{"compound": "Sr3La6Mg13Ir6Rh4", "space_group": "I-42m", "method": "ML-r2SCAN meta-GGA", "real part of the dielectric constant at a wavelength of 633 nm": -1.7}
{"compound": "NH₆InAs₂O₆", "space_group": "P6₃mc, No. 186", "method": "ML-HSE06 hybrid DFT", "Δn": 0.045}
{"compound": "Y6VZn3Se13", "space_group": "C2/m", "system": "(001) surface", "method": "ML-r2SCAN meta-GGA", "average surface stress (f_xx + f_yy)/2 (positive in tension) [N/m]": 0.44}
{"compound": "Np2Mn3As3P2Se15", "space_group": "Pm", "method": "ML-r²SCAN+rVV10 and r²SCAN", "frequency of the highest polar LO mode [cm-1]": 463}